Predictions of a model fitted to DFT for known or invented materials (not calculations).

Crystal & Theory & Remark & Electron barrier [eV] \\
\hline
ZnO(10-10)–PdZn interface & ML-r2SCAN with HSE06 band edges & this method failed a lab check & 0.15 \\
GaSb(001)–TiPt$_{8}$ interface & ML-r2SCAN with HSE06 band edges & this method failed a lab check & 0.46 \\
β-Ga$_{2}$O$_{3}$(010)–YB$_{2}$ interface & ML-r2SCAN with HSE06 band edges & this method failed a lab check & 0.14 \\
H-terminated diamond(110)–La$_{3}$In interface & ML-r2SCAN with HSE06 band edges & this method failed a lab check & 4.13 \\